Crystal	Space group	System	Method	Remark	Result
arsenopyrite iron sulfarsenide	-	point defect O_S, under the most favorable growth conditions for the defect	ML-r²SCAN with HSE06 band edges	further charges may be stable	formation energy for EF in the middle of the band gap 2.1 eV
Y2NiGa	P21/m	-	ML-r2SCAN	-	bulk modulus B0 72 GPa
AlNi2TaO6	R3	-	ML-HSE06, on the structure from r²SCAN+U	-	electronic contribution to the relative permittivity at the HSE06 level 4.3
Sc2IrAl8	P4/mmm	(100) slab	ML-r2SCAN	-	*OH adsorption energy ΔE from r2SCAN -2.0 eV